# Predictions of a model fitted to DFT for materials that may not exist (not simulated directly)

When CaZrV2O8 (I-4m2) is calculated with ML-r²SCAN, the high-frequency dielectric constant is 4.47.

We ran ML-r²SCAN on Sr$_6$Mg$_4$Cr$_5$Si$_5$O$_{35}$ (P$\bar{1}$, No. 2) and found that its high-frequency dielectric constant is 3.71.